# Output of a DFT surrogate for possibly hypothetical materials (not first-principles results)

When Ca4HfAs5 in I4/m is calculated with ML-r²SCAN, the Debye temperature is 286 K.
When I41/amd TbPO4(100) on Fm-3m BaO(100) is calculated with ML-r2SCAN+rVV10 with HSE06 band edges (remark: 4f levels left out), the conduction offset (film less substrate) is 2.32 eV.
We ran ML-DD-r2SCANH with spin-orbit coupling on BaRh2S4 in Fd-3m and found that its excess of the least direct gap over the band gap by DD-r2SCANH is 0.062 eV.
We ran ML-r2SCAN+rVV10 with HSE06 band edges on C on the Se site (C_{Se}) in HgZn3Se4 in Pmn21 (remark: further charges may be stable) and found that its transition level below conduction band (0/-1) is 1.13 eV.
We ran ML-r2SCAN+rVV10 on Y6SiTe3S2 in P4/nmm and found that its elastic constant (C11) is 131 GPa.
When a Si vacancy (V_{Si}) in Si3Sn2Ge9 in Cm (in the growth that favours it most) is calculated with ML-r2SCAN with HSE06 band edges (remark: further charges may be stable), the formation energy with Fermi level at valence band top (charge -1) is 2.28 eV.
We ran ML-r²SCAN on NiFe in Pm-3m and found that its vibrational free energy (600 K) is -119 meV/atom.
We ran ML-r2SCAN+rVV10 on Li4IBr2F in P3 and found that its hole density of states mass is 4.9 m_e.
We ran ML-r²SCAN on K3IO5 in Cmcm and found that its birefringence is 0.050.
When C10H8MnN6O4S2 in P-1 is calculated with ML-r2SCAN+rVV10, the vibrational free energy (1000 K) is -26 meV/atom.
We ran ML-r2SCAN+U shifted to the HSE06 gap on TiVS4 in P1 and found that its onset of direct absorption at 1 per μm is 1.10 eV.
We ran ML-r2SCAN+rVV10 on Ca2Y6Co3Bi2P2 in C2/m and found that its elastic constant (C66) is 39.7 GPa.
When Ni2ZrSnO6 in R3 is calculated with ML-r2SCAN+U shifted to the HSE06 gap, the birefringence at long wavelengths is 0.0230.
We ran ML-r2SCAN+rVV10 on Zn3H12S8Br16N10 in P-62m and found that its estimated least direct gap is 2.13 eV.
We ran ML-r²SCAN on Mo4MnAl in P4/mmm and found that its states at Fermi level is 0.550 per eV per atom.
We ran ML-r²SCAN on Nb2S in Pbcm and found that its interband ε2 (1.5 eV) is 32.5.